Machine-learning estimates, not calculations

The magnesium-manganese pair (Mg_La–Mn_La) in rhombohedral LaAlO₃ was studied in ML-DFT-HSE06, where its binding energy Eb ((Mg_La-Mn_La)²⁻ formed from Mg_La⁻ + Mn_La⁻, energy cost of separating the pair) equals 0.01 eV. Within ML-estimated DFT-HSE06, the potassium-carbon pair (K_Al–Cᵢ) in theta-Al₂O₃ is found to have a binding energy Eb (neutral defects, energy cost of separating the pair) of 4.64 eV.